1. AlP0.3125As0.6875/Ga0.8125Al0.1875As heterojunction grown on In0.25Ga0.75As(001): ML-HSE06 + SOC (remark: this method failed a lab check) valence band step from Al0.1875Ga0.8125As to AlAs0.6875P0.3125 -0.55 eV
2. intermetallic EuScAl3Pd10 (Immm): ML-DFT (r2SCAN) formation enthalpy -0.79 eV atom⁻¹
3. Tl2PdAs4Se8 (P-1), Pd and As on each other's sites, charge: 0: ML-r2SCAN+rVV10 site-exchange energy for two neighboring atoms 1.39 eV
4. ordered In0.2Al0.8As (Imm2), As_i defect: ML-r2SCAN+rVV10 with HSE06 band edges (remark: further charges may be stable) (0/1−) charge transition level above the VBM 1.07 eV
5. B2FSi2 (P3m1): ML-DFT (r2SCAN) formation enthalpy -0.66 eV atom⁻¹
6. YCu3Sb3 (yttrium copper antimonide) (P63/mmc): ML-DFT (r2SCAN) incompressibility 78 GPa
7. YbY3O6 (ytterbium yttrium oxide) (C2): ML-r2SCANh ε_inf 3.57
8. Sr2EuTaO6 (strontium europium tantalum oxide) (R-3): ML-r2SCAN and HSE06 static dielectric constant ε0 31.2
9. NbPd3 on an α-Ga2O3(0001) substrate: ML-r2SCAN with HSE06 band edges (remark: this method failed a lab check) ΦBn 0.83 eV
10. TiNi2Ga on a H-terminated diamond(001) substrate: ML-DFT (r2SCAN) interfacial energy per unit area (γ_int) 1.80 J m-2
11. Co(0001)/ML SnSe junction: ML-r2SCAN+rVV10 ideal work of separation (unrelaxed) 2.30 J m-2
12. largely disordered La on amorphous Al2O3: ML-DFT (r2SCAN) (remark: a learned potential made the glass) work of separation W_sep without relaxation 3.67 J m-2
13. Na2CoSe2 (sodium cobalt selenide) (Ibam): ML-DFT (r2SCAN) formation enthalpy -0.92 eV atom⁻¹
14. Th3ZrO8 (thorium zirconium oxide) (Ama2): ML-DFT (r2SCAN) static dielectric constant ε0 25.4
15. SbCuOTe (P4/nmm), copper vacancy diffusion, ion charge: 1, path: the easiest: ML-r2SCAN on a learned potential's paths barrier height for migration 0.19 eV
16. a-S51Si49: ML-r2SCAN+D3 (remark: a learned potential made the glass) form. energy -0.43 eV atom⁻¹